A fitted model's guesses for materials that may not exist (not simulated directly):

Crystal  Theory  Remark  Result
β-Al0.5In0.25Ga1.25O3/β-In0.5Al1.5O3 heterojunction (substrate: β-Ga2O3(010))  an ML model of a dielectric-dependent hybrid + spin-orbit coupling  this method failed a lab check  band offset VBM(β-Al0.5In0.25Ga1.25O3) − VBM(β-Al1.5In0.5O3) 0.33 eV
SrTi0.25Hf0.75O3/BiYO3 heterojunction (substrate: SrTiO3(001))  an ML model of a dielectric-dependent hybrid + spin-orbit coupling  this method failed a lab check  band offset VBM(SrHf0.75Ti0.25O3) − VBM(BiYO3) -1.47 eV
KNb0.75Ta0.25O3/SrTiO3 heterojunction (substrate: BaTi0.25Ge0.75O3(001))  an ML model of a dielectric-dependent hybrid + spin-orbit coupling  this method failed a lab check  band offset VBM(KTa0.25Nb0.75O3) − VBM(SrTiO3) -0.27 eV
PbTiO3/Ca0.5Pb0.5Sn0.5Ti0.5O3 on CaTiO3(001)  an ML model of a dielectric-dependent hybrid + spin-orbit coupling  this method failed a lab check  band offset VBM(PbTiO3) − VBM(Ca0.5Pb0.5Sn0.5Ti0.5O3) 0.06 eV
La0.5Bi0.5ScO3/Ba0.5Pb0.5Sn0.25Ti0.75O3 on NdScO3(001)  an ML model of a dielectric-dependent hybrid + spin-orbit coupling  this method failed a lab check  band offset VBM(La0.5Bi0.5ScO3) − VBM(Ba0.5Pb0.5Sn0.25Ti0.75O3) 0.36 eV
KNbO3/NaSb0.5Ta0.5O3 heterojunction (substrate: SrTiO3(001))  an ML model of a dielectric-dependent hybrid + spin-orbit coupling  this method failed a lab check  band offset VBM(KNbO3) − VBM(NaTa0.5Sb0.5O3) 0.62 eV
Ca0.5Pb0.5SnO3/Ba0.5Sr0.5ZrO3 on GdScO3(001)  an ML model of a dielectric-dependent hybrid + spin-orbit coupling  this method failed a lab check  band offset VBM(Ca0.5Pb0.5SnO3) − VBM(Ba0.5Sr0.5ZrO3) 1.19 eV
CaZrO3/CaTiO3 heterojunction (substrate: K0.5Ag0.5TaO3(001))  an ML model of a dielectric-dependent hybrid + spin-orbit coupling  this method failed a lab check  band offset VBM(CaZrO3) − VBM(CaTiO3) -0.60 eV
β-Al1.25In0.25Ga0.5O3/β-Al0.5In0.25Ga1.25O3 heterojunction (substrate: β-Ga2O3(010))  an ML model of a dielectric-dependent hybrid + spin-orbit coupling  this method failed a lab check  band offset VBM(β-Al1.25In0.25Ga0.5O3) − VBM(β-Al0.5In0.25Ga1.25O3) -0.24 eV
LaY0.5Al0.5O3/BiSc0.75Al0.25O3 heterojunction (substrate: LaAl0.5Sc0.5O3(001))  an ML model of a dielectric-dependent hybrid + spin-orbit coupling  this method failed a lab check  band offset VBM(LaAl0.5Y0.5O3) − VBM(BiAl0.25Sc0.75O3) -1.05 eV
β-Al1.25In0.5Ga0.25O3/β-Al0.25In0.25Ga1.5O3 heterojunction (substrate: β-Al0.75In0.25GaO3(001))  an ML model of a dielectric-dependent hybrid + spin-orbit coupling  this method failed a lab check  band offset VBM(β-Al1.25In0.5Ga0.25O3) − VBM(β-Al0.25In0.25Ga1.5O3) -0.14 eV
β-Al0.75In0.25GaO3/β-Al1.25Ga0.75O3 on β-Ga2O3(−201)  an ML model of a dielectric-dependent hybrid + spin-orbit coupling  this method failed a lab check  band offset VBM(β-Al0.75In0.25GaO3) − VBM(β-Al1.25Ga0.75O3) 0.34 eV
β-AlGaO3/β-Ga1.25Al0.75O3 heterojunction (substrate: β-Al0.5In0.5GaO3(001))  an ML model of a dielectric-dependent hybrid + spin-orbit coupling  this method failed a lab check  band offset VBM(β-AlGaO3) − VBM(β-Al0.75Ga1.25O3) -0.04 eV
SrHf0.25Zr0.75O3/PbTiO3 heterojunction (substrate: Sr0.5Pb0.5TiO3(001))  an ML model of a dielectric-dependent hybrid + spin-orbit coupling  this method failed a lab check  band offset VBM(SrZr0.75Hf0.25O3) − VBM(PbTiO3) -1.55 eV
CaSnO3/K0.5Ag0.5Ta0.25Nb0.75O3 heterojunction (substrate: SrZr0.5Sn0.5O3(001))  an ML model of a dielectric-dependent hybrid + spin-orbit coupling  this method failed a lab check  band offset VBM(CaSnO3) − VBM(K0.5Ag0.5Ta0.25Nb0.75O3) -1.02 eV
BiGaO3/BaTi0.5Zr0.5O3 heterojunction (substrate: La0.5Y0.5AlO3(001))  an ML model of a dielectric-dependent hybrid + spin-orbit coupling  this method failed a lab check  band offset VBM(BiGaO3) − VBM(BaZr0.5Ti0.5O3) 1.06 eV
β-Ga1.75Al0.25O3/β-In0.5Al0.5GaO3 heterojunction (substrate: β-Al0.75In0.25GaO3(010))  an ML model of a dielectric-dependent hybrid + spin-orbit coupling  this method failed a lab check  band offset VBM(β-Al0.25Ga1.75O3) − VBM(β-Al0.5In0.5GaO3) -0.19 eV
CaZrO3/PbSnO3 on CaZrO3(001)  an ML model of a dielectric-dependent hybrid + spin-orbit coupling  this method failed a lab check  band offset VBM(CaZrO3) − VBM(PbSnO3) -0.98 eV
Pb0.5Sr0.5SnO3/YScO3 heterojunction (substrate: NdScO3(001))  an ML model of a dielectric-dependent hybrid + spin-orbit coupling  this method failed a lab check  band offset VBM(Sr0.5Pb0.5SnO3) − VBM(YScO3) 0.42 eV
β-In0.5Al0.5GaO3/β-Ga2O3 heterojunction (substrate: β-Al0.5Ga1.5O3(001))  an ML model of a dielectric-dependent hybrid + spin-orbit coupling  this method failed a lab check  band offset VBM(β-Al0.5In0.5GaO3) − VBM(β-Ga2O3) 0.28 eV
LaScO3/LaGa0.75Sc0.25O3 on SrZrO3(001)  an ML model of a dielectric-dependent hybrid + spin-orbit coupling  this method failed a lab check  band offset VBM(LaScO3) − VBM(LaGa0.75Sc0.25O3) -0.07 eV
β-Al0.5In0.25Ga1.25O3/β-Ga1.25Al0.75O3 heterojunction (substrate: β-Al1.5In0.25Ga0.25O3(−201))  an ML model of a dielectric-dependent hybrid + spin-orbit coupling  this method failed a lab check  band offset VBM(β-Al0.5In0.25Ga1.25O3) − VBM(β-Al0.75Ga1.25O3) 0.32 eV
KTa0.5Nb0.5O3/BaZrO3 on GdScO3(001)  an ML model of a dielectric-dependent hybrid + spin-orbit coupling  this method failed a lab check  band offset VBM(KTa0.5Nb0.5O3) − VBM(BaZrO3) 0.19 eV
LaGaO3/PbZrO3 on PbHfO3(001)  an ML model of a dielectric-dependent hybrid + spin-orbit coupling  this method failed a lab check  band offset VBM(LaGaO3) − VBM(PbZrO3) -0.78 eV